Estimates from a network trained on simulations

According to ML-r²SCAN+rVV10, a (213̄1) slab of AgSnCl₃ (R3c) has a surface energy per unit area of 0.25 J/m^2. At the ML-r²SCAN+rVV10 with HSE06 band edges level, Fm-3m LaN(100) on Pnma CsPbBr3(010) shows a valence band step from CsPbBr₃ to LaN of 0.48 eV. At the ML-r2SCAN level, a (101) slab of Li₂Al₃Cu₂ (Ibam) shows a vacuum work function of 3.57 eV. At the ML-r2SCAN level, the Os₃In/a-SiO₂ interface (remark: a learned potential made the glass) shows a work of separation W_sep without relaxation of 0.25 J/m^2. According to an ML model of a dielectric-dependent hybrid+SOC, PbSnO₃/BaHf₀.₂₅Ti₀.₇₅O₃, (001) orientation, at the in-plane lattice constant of KTaO₃ (remark: this method failed a lab check) has a conduction band step from PbSnO₃ to BaHf₀.₂₅Ti₀.₇₅O₃ of -0.21 eV. At the ML-r²SCAN on a learned potential's paths level, Ce vacancy (V_Ce) diffusion in CeCuO₃ (Pnma) (ion charge: 3, path: the easiest) shows a migration barrier Em of 2.85 eV. According to ML-r2SCAN, Ga3ZrN4 (Pm-3m) has an intraband plasma energy at the r2SCAN level of 5.25 eV. According to ML-r2SCAN, melt-quenched amorphous Si₂₇.₉Ba₉.₃O₅₈.₄N₄.₄ (remark: a learned potential made the glass) has a zero-frequency dielectric constant of 7.43. At the ML-r2SCAN level, Fe₂Co₄Si₂MoPt₂₃ (I4/mmm) shows an unscreened plasma frequency of 3.33 eV. According to ML-HSE06, a (102) slab of BaLaAuS₃ (Pnma) (from the bulk band edges) has an ionisation energy of 5.13 eV. At the ML-r2SCAN level, the (10-12) surface of La10Tb3Sc2As10Au10 (P-3m1) shows a surface energy per unit area of 0.89 J/m^2. According to ML-r2SCAN, LaHf₃N₄ (R3̄m) has an elastic shear modulus of 151 GPa. According to ML-HSE06+SOC, ZnO/AlGaN (31.25% Al), (101̄0) orientation, at the in-plane lattice constant of Al₀.₁₈₇₅Ga₀.₈₁₂₅N (remark: this method failed a lab check) has a valence band step from Al₀.₃₁₂₅Ga₀.₆₈₇₅N to ZnO of 0.32 eV. At the ML-r²SCANh level, AcAlO₃ (R3̄c) shows a predicted electronic band gap of 5.69 eV. At the ML-HSE06 level, InGaTe (P21/m) shows a predicted electronic band gap of 0.00 eV. At the ML-r²SCAN+D3 level, melt-quenched amorphous selenium-sulfur (17 at.% Se and 83 at.% S) (remark: a learned potential made the glass) shows a predicted bandgap without tail states of 2.37 eV. At the ML-r2SCAN level, Pb₁₅WSe₄S₁₃ (Cm) shows an E_form of -0.59 eV/atom. According to ML-r2SCAN, the Ta₃Ca/a-ZrO₂ interface (remark: a learned potential made the glass; this method failed a lab check) has an effective work function of the metal on the dielectric of 3.55 eV. At the ML-HSE06 level, the (041) surface of La3SbO7 (Cmcm) (from the bulk band edges) shows an ionisation energy of 6.55 eV. At the ML-r2SCAN level, ScLiOTe (P4/nmm) shows a hole mass of 0.41 m_0. At the ML-r2SCAN level, the crystalline Mo₃AlC₄/a-Al₂O₃ interface, with 7 interfacial O atoms per nm² (remark: a learned potential made the glass; this method failed a lab check) shows an effective work function of the metal on the dielectric of 4.61 eV. According to ML-r2SCAN, Mg₂Rh₁₂P₇ (P6̄) has a predicted electronic band gap of 0.00 eV. At the ML-r2SCAN level, SrCeO₃ (strontium cerium oxide) (R3c) shows a conduction-band effective mass of 47 m_0. At the ML-r2SCAN level, melt-quenched amorphous Ta₂₆Al₃.₆O₇₀.₄ (remark: a learned potential made the glass) shows a zero-frequency dielectric constant of 16.6. At the ML-r2SCAN level, melt-quenched amorphous antimony-selenium-sulfur (18 at.% Sb, 39 at.% Se and 43 at.% S) (remark: a learned potential made the glass) shows a zero-frequency dielectric constant of 12.3. According to ML-r²SCAN+rVV10, Si₂N₂O(100) with a LiRhO₂(0001) overlayer (remark: this method failed a lab check) has a W_sep of 1.02 J/m^2. At the ML-DD-RSH-CAM level, a La-on-Ba substitution in Ba₃SrO₄ (Cmmm) (remark: further charges may be stable) shows a transition level ε(+/0) measured from the VBM of 4.70 eV. According to ML-r2SCAN, SrLuYO4 (P-6) has a low-frequency dielectric constant of 19.8. At the ML-r²SCAN with HSE06's shift level, melt-quenched amorphous arsenic-tellurium-selenium-sulfur (15 at.% As, 61 at.% Te, 6 at.% Se and 18 at.% S) (remark: a learned potential made the glass; this method failed a lab check) shows a predicted Eg (Tauc) of 0.67 eV. At the ML-r²SCAN+rVV10 level, a (201̄) slab of Al₄Ge₃SiSe₄ (Pm) shows a surface energy per unit area of 0.69 J/m^2. According to ML-r2SCAN, Nb₅Ru₆Al (Immm) has a predicted electronic band gap of 0.00 eV. At the ML-r2SCAN level, amorphous iron-tantalum-yttrium-boron (55 at.% Fe, 20 at.% Ta, 17 at.% Y and 8 at.% B) (remark: a learned potential made the glass) shows an energy of formation of 0.14 eV/atom.